A fitted model's guesses for materials that may not exist:

At the ML-r2SCAN+rVV10 with HSE06 band edges level, a ZrN (100) [Fm-3m]/Bi2MoO6 (100) [Pca2_1] Schottky contact (remark: this method failed a lab check) shows an electron injection barrier of 0.22 eV.
At the ML-r2SCAN+rVV10 with HSE06 band edges level, a Pd2Ge (10-10) [P-62m]/Cu2CdGeS4 (010) [Pmn2_1] Schottky contact (remark: this method failed a lab check) shows an electron injection barrier of 0.64 eV.
At the ML-r2SCAN+rVV10 with HSE06 band edges level, a PdSi (101) [Pnma]/Ga2Te5 (100) [I4/m] Schottky contact (remark: this method failed a lab check) shows an electron injection barrier of 0.83 eV.
At the ML-r2SCAN+rVV10 with HSE06 band edges level, a ZrSiSe (001) [P4/nmm]/ScAlN2 (100) [Pmc2_1] [wurtzite (11-20)] Schottky contact (remark: this method failed a lab check) shows an electron injection barrier of 3.28 eV.
According to ML-r2SCAN+rVV10 with HSE06 band edges, a ScGe (010) [Cmcm]/Ca2Ge (011) [Pnma] Schottky contact (remark: this method failed a lab check) has an electron injection barrier of 0.50 eV.
According to ML-r2SCAN+rVV10 with HSE06 band edges, a MnIr (112) [P4/mmm]/GdAlO3 (110) [Pnma] Schottky contact (remark: this method failed a lab check; 4f levels left out) has an electron injection barrier of 3.40 eV.
At the ML-r2SCAN+rVV10 with HSE06 band edges level, Pnma IrSi(010) on P63/m Ca4Ta2O9(10-10), fit 2 (remark: this method failed a lab check) shows an electron injection barrier of 2.56 eV.
At the ML-r2SCAN+rVV10 with HSE06 band edges level, a ScAl3 (100) [Pm-3m]/Ga2AsP (100) [P-4m2] [zincblende (110)] Schottky contact (remark: this method failed a lab check) shows an electron injection barrier of 1.00 eV.
At the ML-r2SCAN+rVV10 with HSE06 band edges level, Fm-3m YP(100) on Pm-3m SrTiO3(110) (remark: this method failed a lab check) shows an electron injection barrier of 0.18 eV.
According to ML-r2SCAN+rVV10 with HSE06 band edges, a TaN (100) [Fm-3m]/CaO2 (001) [I4/mmm] Schottky contact (remark: this method failed a lab check) has an electron injection barrier of 3.35 eV.
At the ML-r2SCAN+rVV10 with HSE06 band edges level, a Ta2C (0001) [P-3m1]/RbLuO2 (0001) [R-3m] Schottky contact (remark: this method failed a lab check) shows an electron injection barrier of 4.39 eV.
At the ML-r2SCAN+rVV10 with HSE06 band edges level, a TaS2 (0001) [P6_3/mmc]/CaS (100) [Fm-3m] Schottky contact (remark: this method failed a lab check) shows an electron injection barrier of 3.11 eV.
According to ML-r2SCAN+rVV10 with HSE06 band edges, a SrSn2As2 (0001) [R-3m]/TaVO5 (100) [Pnma] Schottky contact (remark: this method failed a lab check) has an electron injection barrier of 0.05 eV.
According to ML-r2SCAN+rVV10 with HSE06 band edges, a MoB (001) [I4_1/amd]/SrTiO3 (100) [Pm-3m] Schottky contact (remark: this method failed a lab check) has an electron injection barrier of 0.52 eV.
According to ML-r2SCAN+rVV10 with HSE06 band edges, a DyH2 (111) [Fm-3m]/BeSiN2 (010) [Pna2_1] Schottky contact (remark: this method failed a lab check; 4f levels left out) has an electron injection barrier of 3.03 eV.
According to ML-r2SCAN+rVV10 with HSE06 band edges, a RuAl (110) [Pm-3m]/AlF3 (01-12) [R-3c] Schottky contact (remark: this method failed a lab check) has an electron injection barrier of 2.64 eV.